a-Ge0.29Sb0.13Te0.16Se0.42; ML-r2SCAN+D3 (remark: a learned potential made the glass); formation energy -0.1 eV/atom
amorphous Sb69Ta31 oxynitride with 26% N; ML-DFT (r2SCAN) (remark: a learned potential made the glass); formation energy -1.7 eV/atom
amorphous Se58Al36Mg6 oxide; ML-DFT (r2SCAN) (remark: a learned potential made the glass); formation energy -2.1 eV/atom
a-Ga0.06Sb0.05Te0.25S0.64; ML-r2SCAN+D3 (remark: a learned potential made the glass); formation energy 0.0 eV/atom
a-Y0.36Al0.35La0.24Si0.05O1.525; ML-DFT (r2SCAN) (remark: a learned potential made the glass); formation energy -3.5 eV/atom
a-Si0.51Zn0.31Ta0.18O1.78; ML-DFT (r2SCAN) (remark: a learned potential made the glass); formation energy -2.7 eV/atom
a-Si0.8Y0.13Ta0.07O1.97; ML-DFT (r2SCAN) (remark: a learned potential made the glass); formation energy -3.0 eV/atom
a-Al0.44Si0.41Y0.15O1.705; ML-DFT (r2SCAN) (remark: a learned potential made the glass); formation energy -3.1 eV/atom
amorphous Si73Mg17Sr10 oxynitride with 5% N; ML-DFT (r2SCAN) (remark: a learned potential made the glass); formation energy -2.9 eV/atom
amorphous Sb50Se35Te15; ML-r2SCAN+D3 (remark: a learned potential made the glass); formation energy -0.1 eV/atom
a-Ga0.06Ge0.17Sb0.34Se0.43; ML-r2SCAN+D3 (remark: a learned potential made the glass); formation energy -0.1 eV/atom
a-SiScAlOxNy (Si:Sc:Al = 44:44:12, O:N = 83:17); ML-DFT (r2SCAN) (remark: a learned potential made the glass); formation energy -2.9 eV/atom